- Na3Zn(CO3)(VO4) (space group P2_1/m): ML-r2SCAN+U and HSE06 highest infrared-active longitudinal optical mode frequency 1537 1/cm
- AgCuIn2S4 (space group I-4): ML-r²SCAN highest infrared-active longitudinal optical mode frequency 334 1/cm
- C7H6Cl2N2O (space group P-1): ML-r2SCAN+rVV10 and r2SCAN highest infrared-active longitudinal optical mode frequency 3434 1/cm
- BaSiS3 (space group Pnma): ML-r²SCAN highest infrared-active longitudinal optical mode frequency 624 1/cm
- AgH4F5 (space group I4_1/a): ML-r²SCAN highest infrared-active longitudinal optical mode frequency 3196 1/cm
- SrLa2NiO5 (space group Immm): ML-r2SCAN+U and HSE06 highest infrared-active longitudinal optical mode frequency 724 1/cm
- LaBiSe3 (space group P2_1/m): ML-r2SCAN and r2SCAN+rVV10 highest infrared-active longitudinal optical mode frequency 202 1/cm
- LiZnIn7Te8 (space group P-31c): ML-r2SCAN+rVV10 and r2SCAN highest infrared-active longitudinal optical mode frequency 249 1/cm
- Lu5Ru2O12 (space group C2/m): ML-r2SCAN and PBEsol+U highest infrared-active longitudinal optical mode frequency 756 1/cm
- AgInSnS4 (space group I-4): ML-r2SCAN+rVV10 and r2SCAN highest infrared-active longitudinal optical mode frequency 366 1/cm
- Na2HfTeO6 (space group P2_1/c): ML-r²SCAN highest infrared-active longitudinal optical mode frequency 817 1/cm
- Tl2Sn2S3 (space group C2/c): ML-r2SCAN and r2SCAN+rVV10 highest infrared-active longitudinal optical mode frequency 298 1/cm
- ScSbO3 (space group R3m): ML-r2SCAN and r2SCAN+rVV10 highest infrared-active longitudinal optical mode frequency 749 1/cm
- AgK2TaS4 (space group P-42m): ML-r2SCAN and r2SCAN+rVV10 highest infrared-active longitudinal optical mode frequency 425 1/cm
- Dy4Te3S4 (space group R-3m): ML-r2SCAN and r2SCAN+rVV10 highest infrared-active longitudinal optical mode frequency 337 1/cm
- CdAl4P4Se (space group Cm): ML-r2SCAN+rVV10 and r2SCAN highest infrared-active longitudinal optical mode frequency 491 1/cm
- Mg2S4F (space group Cc): ML-r2SCAN+U and HSE06 highest infrared-active longitudinal optical mode frequency 556 1/cm
- CaAl2GeP2O9 (space group R32): ML-r²SCAN highest infrared-active longitudinal optical mode frequency 1161 1/cm
- C2H8B2F6LiNO (space group Cmcm): ML-r2SCAN and r2SCAN+rVV10 highest infrared-active longitudinal optical mode frequency 3495 1/cm
- RbPaS3 (space group P2_1): ML-r2SCAN and r2SCAN+rVV10 highest infrared-active longitudinal optical mode frequency 392 1/cm
- La4N2O2S (space group C2/m): ML-r²SCAN highest infrared-active longitudinal optical mode frequency 617 1/cm
- GdAuSe2 (space group Pmn2_1): ML-r2SCAN and r2SCAN+rVV10 highest infrared-active longitudinal optical mode frequency 228 1/cm
- SrCN2 (space group Pbca): ML-r²SCAN highest infrared-active longitudinal optical mode frequency 2195 1/cm
- ZrP2O7 (space group P6_3/m): ML-r²SCAN highest infrared-active longitudinal optical mode frequency 1297 1/cm